These calculated values have been blurred a little, so none is exact.

The approximate DFT (r2SCAN) ΔE relative to the closest pair (lowest found, q = +1, d = 3.75 Å) for a gallium–vacancy defect pair (Ga_Zr–v_O) in monoclinic ZrO2 is about 0.76 eV.
Modelling Sn in place of Ge or Si at the interface of Si0.75Ge0.25 on Si(110) (1.19×10¹⁴ per cm²) (remark: the alloy is an ordered stand-in) with approximate hybrid DFT (HSE06), one finds that the energy difference ΔE for Si-site substitution in the first Si atomic layer, measured from the main interface site is 0.02 eV.
What does approximate hybrid DFT (HSE06) give for the (0/−1) acceptor level below the conduction band of an indium–nitrogen defect pair (In_Ge–N_Ge) in diamond-cubic Ge? 0.0 eV.
If approximate r2SCAN with HSE06 band edges is used for largely disordered Ir3Sr on top of Al2O3 (remark: a learned potential made the glass; doubtful), the resulting ΦBp is about 4.57 eV.
Estimated intergranular segregation free energy for Ru with Ni in solid solution (700 K) (approximate DFT (r2SCAN)): about -0.6 eV.
Our approximate hybrid DFT (HSE06) estimate of the (0/−1) acceptor level below the conduction band for a boron–boron defect pair (B_C–B_C) in 4H-SiC is about 2.4 eV.
Question: For Pd with Al in solid solution (800 K), what is the solute segregation energy at the strongest trapping site in approximate DFT (r2SCAN)? Answer: -0.8 eV.
With the approximate DFT (r2SCAN) functional, the segregation energy E_seg from the Al0.25Ga0.75N interior for B_Al or B_Ga at the Al0.25Ga0.75N/GaN(0001) interface (2.85×10¹⁴ atoms/cm²) works out to 0.0 eV.
Applied to Pd_i diffusion in LiTaO3 (#161, rhombohedral, neutral charge state) (remark: In r2SCAN a form with the displaced host atom further from the guest, or the host further rearranged, lies up to 0.4 eV below the lowest compact form), approximate hybrid DFT (HSE06) gives the 2D migration barrier in the (0 0 1) plane as 0.35 eV.
Using approximate hybrid DFT (HSE06), we find that the pairing energy (positive if bound) for C_Al^{+1} + Hf_Al^{+1} → (C_Al-Hf_Al)^{+2} for C on Al's site next to Hf on Al's site in alpha-Al2O3 (R-3c) is 0.9 eV.
In the approximate DFT (r2SCAN) description of P in place of As at the interface of Al0.25Ga0.75As on GaAs(001) (0.78×10¹⁴ per cm²), the segregation energy E_seg from the GaAs interior is -0.16 eV.
As for a silicon–silicon defect pair (Si_Ge–Si_Ge) in diamond-cubic Ge, the ΔE relative to the closest pair (lowest found, q = 0, d = 4.01 Å) with approximate DFT (r2SCAN) comes out at about 0.10 eV.
For a boron–oxygen defect pair (B_C–O_C) in 4H-SiC (#186), the pairing energy (positive if bound) for neutral defects at the approximate hybrid DFT (HSE06) level of theory is 2.10 eV.
